* Ta2BeC2 (P4/mbm): ML-DFT-r2SCAN elastic modulus (E) 453 GPa
* Au₄W (R-3m, rhombohedral): ML-DFT-r2SCAN elastic modulus (E) 86 GPa
* IrGa₃Ni₁₂ (Im-3m, cubic): ML-DFT-r2SCAN elastic modulus (E) 248 GPa
* N₂InSi₃ (P4mm, tetragonal): ML-DFT-PBEsol elastic modulus (E) 161 GPa
* Al₅AgS₈ (P-4, tetragonal): ML-DFT-r2SCAN elastic modulus (E) 60 GPa
* C14Zn14SrO8 (P-1): ML-r2SCAN+rVV10 elastic modulus (E) 85 GPa
* VYPrCsO₆ (I-43m, cubic): ML-r2SCAN+rVV10 elastic modulus (E) 125 GPa
* Cr₅Sn (Cmmm, orthorhombic): ML-DFT-r2SCAN elastic modulus (E) 169 GPa
* Ti₃Zr₂Si₃O₁₆ (Cmmm, orthorhombic): ML-r2SCAN+U elastic modulus (E) 283 GPa
* RuIr₂La₄C₅ (C2/m, monoclinic): ML-DFT-r2SCAN elastic modulus (E) 104 GPa
* InPt₂Sb (P-6m2, hexagonal): ML-r2SCAN+rVV10 elastic modulus (E) 123 GPa
* AlCo₅Sn₄ (P4/mmm, tetragonal): ML-DFT-r2SCAN elastic modulus (E) 169 GPa
* Cs2Mg25O26 (P-4m2): ML-r2SCAN+rVV10 elastic modulus (E) 151 GPa
* MgLu₂Tm₄Te₁₀ (Fd-3m, cubic): ML-r2SCAN+rVV10 elastic modulus (E) 50 GPa
* AgLaF₄ (P3, trigonal): ML-DFT-r2SCAN elastic modulus (E) 68 GPa
* AgBaN (P3m1, trigonal): ML-DFT-r2SCAN elastic modulus (E) 51 GPa
* Mg₃AsN (Pnma, orthorhombic): ML-r2SCAN+rVV10 elastic modulus (E) 178 GPa
* FeAs₂Se₄ (C2/m, monoclinic): ML-r2SCAN+rVV10 elastic modulus (E) 39.5 GPa
* AlRu₂ (I4/mmm, tetragonal): ML-DFT-r2SCAN elastic modulus (E) 362 GPa
* Cr₄Hf₂GeSi₃ (P-4m2, tetragonal): ML-DFT-r2SCAN elastic modulus (E) 199 GPa
* Ir₆PdRu (Fm-3m, cubic): ML-DFT-r2SCAN elastic modulus (E) 518 GPa
* SrIr2GaSi (P4/nmm): ML-DFT-r2SCAN elastic modulus (E) 160 GPa
* Cd₂IrCe (Cmcm, orthorhombic): ML-DFT-r2SCAN elastic modulus (E) 76 GPa
* Rh₂Ni₆MnSe₁₃ (P4₂/mnm, tetragonal): ML-DFT-r2SCAN elastic modulus (E) 93 GPa
* Cu₇Ni₂Li₄Ba₂ (Fmm2, orthorhombic): ML-DFT-r2SCAN elastic modulus (E) 52 GPa
* WHf₄C₅ (P-4m2, tetragonal): ML-r2SCAN+rVV10 elastic modulus (E) 498 GPa
* ZnO2 (P21/m): ML-r2SCAN+rVV10 elastic modulus (E) 157 GPa
* PaFrTe₃ (Pm-3m, cubic): ML-r2SCAN+rVV10 elastic modulus (E) 52 GPa
* W₃U₃Cs₄O₂₀ (P1, triclinic): ML-DFT-r2SCAN elastic modulus (E) 54 GPa
* Zr3TlC (Cmcm): ML-DFT-r2SCAN elastic modulus (E) 196 GPa
* Au₂IrCa (Cmcm, orthorhombic): ML-DFT-r2SCAN elastic modulus (E) 96 GPa
* Co₆CsGe₈ (P6/mmm, hexagonal): ML-DFT-r2SCAN elastic modulus (E) 96 GPa